Calculated results with some random noise added

crystal & space group & system & theory & remark & result \\
\hline
zinc-blende Si$_{0.5}$Ge$_{0.5}$ & - & ($\mathrm{V_{Si}}$–$\mathrm{V_{Ge}}$) defect complex, chemically ordered alloy & approximate HSE06 & v_Ge–v_Si can rearrange into a lower defect; v_Ge(-2) can rearrange into a lower defect & complex binding energy for $\mathrm{V_{Ge}}$′′ + $\mathrm{V_{Si}}$′ ⇌ ($\mathrm{V_{Ge}}$-$\mathrm{V_{Si}}$)′′′ (positive = bound) 1.27 eV \\
zircon-type hafnium silicate & - & ($\mathrm{Ti_{Hf}}$–$\mathrm{N_{O}}$) defect complex & approximate HSE06 & N_O–Ti_Hf(+5) may not be converged; the host may rearrange around N_O–Ti_Hf(+5); N_O(+5) may not be converged; the host may rearrange around N_O(+5) & complex binding energy for $\mathrm{N_{O}}^{•••••}$ + $\mathrm{Ti_{Hf}}^{×}$ ⇌ ($\mathrm{N_{O}}$-$\mathrm{Ti_{Hf}}$)$^{•••••}$ (positive = bound) 0.7 eV \\
monoclinic zirconia & - & ($\mathrm{F_{i}}$–$\mathrm{Si_{Zr}}$) defect complex & approximate HSE06 & the host may rearrange around Si_Zr–F_i(0); Si_Zr–F_i can rearrange into a lower defect; the host may rearrange around F_i(0); F_i can rearrange into a lower defect & complex binding energy for neutral pair from neutral constituents (positive = bound) 0.93 eV \\
β-silicon nitride & - & ($\mathrm{V_{Si}}$–$\mathrm{Hf_{Si}}$) defect complex & approximate HSE06 & Hf_Si–v_Si(0) can rearrange into a lower defect; the host may rearrange around Hf_Si–v_Si(0); Hf_Si–v_Si can rearrange into a lower defect; v_Si can rearrange into a lower defect & complex binding energy for $\mathrm{Hf_{Si}}^{×}$ + $\mathrm{V_{Si}}^{×}$ ⇌ ($\mathrm{Hf_{Si}}$-$\mathrm{V_{Si}}$)$^{×}$ (positive = bound) 1.8 eV \\
rutile germanium dioxide & - & ($\mathrm{F_{O}}$–$\mathrm{Al_{Ge}}$) defect complex & approximate HSE06 & - & complex binding energy for $\mathrm{Al_{Ge}}$′ + $\mathrm{F_{O}}^{•}$ ⇌ ($\mathrm{Al_{Ge}}$-$\mathrm{F_{O}}$)$^{×}$ (positive = bound) 1 eV \\
wurtzite gallium nitride & P6$_3$mc, #186 & ($\mathrm{F_{N}}$–$\mathrm{Al_{Ga}}$) defect complex & approximate HSE06 & - & complex binding energy for $\mathrm{Al_{Ga}}^{×}$ + $\mathrm{F_{N}}^{×}$ ⇌ ($\mathrm{Al_{Ga}}$-$\mathrm{F_{N}}$)$^{×}$ (positive = bound) 0.51 eV \\
cubic BAs & F-43m & vacancy of As next to a vacancy of B & approximate HSE06 & v_As–v_B can rearrange into a lower defect; v_As(-1) can rearrange into a lower defect & complex binding energy for $\mathrm{V_{As}}$′ + $\mathrm{V_{B}}$′′ ⇌ ($\mathrm{V_{As}}$-$\mathrm{V_{B}}$)′′′ (positive = bound) 1.67 eV \\
InGaZnO4 & P2/m & N on O's site next to a vacancy of Ga, an ordered alloy & approximate HSE06 & the host may rearrange around N_O–v_Ga(0); the host may rearrange around v_Ga(0); v_Ga can rearrange into a lower defect & complex binding energy for neutral pair from neutral constituents (positive = bound) 3.6 eV \\
alpha-quartz silica & P3$_2$21, #154 & ($\mathrm{F_{i}}$–$\mathrm{S_{O}}$) defect complex & approximate HSE06 & F_i can rearrange into a lower defect & complex binding energy for E$_F$ at the CBM (positive = bound) 0.52 eV \\
monoclinic hafnium oxide & P2$_1$/c, #14 & ($\mathrm{V_{O}}$–$\mathrm{Al_{Hf}}$) defect complex & approximate HSE06 & - & complex binding energy for E$_F$ at midgap (positive = bound) 0.99 eV \\
ordered Hf$_{0.5}$Zr$_{0.5}$O$_2$ & Pc, #7 & ($\mathrm{La_{Hf}}$–$\mathrm{C_{O}}$) defect complex, chemically ordered alloy & approximate HSE06 & - & complex binding energy for $\mathrm{C_{O}}^{×}$ + $\mathrm{La_{Hf}}$′ ⇌ ($\mathrm{C_{O}}$-$\mathrm{La_{Hf}}$)′ (positive = bound) 0.41 eV \\
cuprite (cuprous oxide) & - & ($\mathrm{N_{O}}$–$\mathrm{Mg_{Cu}}$) defect complex & approximate HSE06 & Mg_Cu–N_O(0) has rearranged away from the named sites & complex binding energy for neutral pair from neutral constituents (positive = bound) 2.31 eV \\
bixbyite indium oxide & - & ($\mathrm{W_{In}}$–$\mathrm{Sn_{In}}$) defect complex & approximate HSE06 & - & complex binding energy for $\mathrm{Sn_{In}}^{•}$ + $\mathrm{W_{In}}^{•••}$ ⇌ ($\mathrm{Sn_{In}}$-$\mathrm{W_{In}}$)$^{••••}$ (positive = bound) -0.92 eV \\
2H-tungsten diselenide & P6$_3$/mmc, #194 & ($\mathrm{V_{W}}$–$\mathrm{Mo_{W}}$) defect complex & approximate HSE06 & - & complex binding energy for $\mathrm{Mo_{W}}^{×}$ + $\mathrm{V_{W}}$′′ ⇌ ($\mathrm{Mo_{W}}$-$\mathrm{V_{W}}$)′′ (positive = bound) 0.04 eV \\
alpha-alumina & - & ($\mathrm{Zn_{Al}}$–$\mathrm{La_{Al}}$) defect complex & approximate HSE06 & - & complex binding energy for $\mathrm{La_{Al}}^{•}$ + $\mathrm{Zn_{Al}}^{×}$ ⇌ ($\mathrm{La_{Al}}$-$\mathrm{Zn_{Al}}$)$^{•}$ (positive = bound) 0.71 eV \\
rutile SnO2 & P42/mnm & Zn on Sn's site next to interstitial H & approximate HSE06 & - & complex binding energy for $\mathrm{Zn_{Sn}}$′ + $\mathrm{H_{i}}^{•}$ ⇌ ($\mathrm{Zn_{Sn}}$-$\mathrm{H_{i}}$)$^{×}$ (positive = bound) 1.32 eV \\